Estimates, from a fitted model

# ML-estimated band gap [electron-volts]; ML-estimated volume per atom [Å³]; ML-estimated bulk modulus [GPa]; ML-estimated melting point [K]
Al0.55Mn0.45N is 2.5, 10.73, 167, 2008
La5V2O12 is 1.6, 15.03, 111, 2120
CsZnBO3 is 4.6, 16.18, 46.7, 1197
Cs0.1Rb0.9BiSe2 is 0.9, 32.3, 33.6, 1094
Sr3Ga2P4 is 1.6, 25.0, 53, 1547
GaSbSeCl4 is 2.9, 29.1, 14.4, 501
orthorhombic LiSiAl0.1B5.9 (Cmce, No. 64) is 2.2, 9.01, 151, 1895
Na2Cr2Se2O11 is 1.9, 12.31, 60, 1036
Ba2LaRb5S6 is 3.4, 33.8, 26.0, 1356
Ga0.02TePb0.98 is 0.33, 33.2, 40.5, 1168
Na0.1Tl0.9DyTe2 is 1.0, 33.4, 31.6, 1453
Cu1.95Na0.05HgSnSe4 is 0.62, 24.4, 59, 981
MoSe1.92S0.08 is 1.5, 20.0, 46.6, 1488
Ba3CaTe2.4Se1.6 is 3.0, 37.0, 36.6, 1848
CuCSNBr0.0092Cl0.0008 is 3.8, 16.99, 39.8, 762
Ca0.06Ba0.94Cd2As2 is 0.62, 26.8, 49.4, 1355
La4.25Ce0.75As2S9Cl3 is 2.5, 24.5, 52, 1361
Y2Se3 is 2.2, 27.8, 55, 1883
Ta0.97GaBi0.03O4 is 4.5, 10.72, 225, 1776
LiGaSi0.1Ge1.9Se6 is 2.5, 25.0, 31.3, 933
Mg2MoSe2O10 is 3.7, 12.96, 55, 1066
Ca2ZnO3 is 4.7, 12.84, 114, 1937
KCl0.65Br0.35 is 7.6, 32.6, 17.6, 980
K3VTa2S11 is 1.6, 24.9, 19.4, 922
EuIn2GeTe5 is 1.0, 32.6, 29.8, 976
GdSn0.02SbPt0.98 is 0.23, 23.5, 116, 1881
CaVHO4 is 3.5, 12.35, 65, 1267
monoclinic K2BaO2 (C2/c, No. 15) is 3.7, 22.0, 39.0, 1302
La4V5Si4O22 is 1.4, 11.73, 154, 1896
LiF0.6Cl0.4 is 9.9, 11.75, 51, 973
Nd2TeMoO4 is 1.2, 16.73, 105, 1940
Bi1.89In0.11Se3 is 0.58, 28.3, 40.6, 988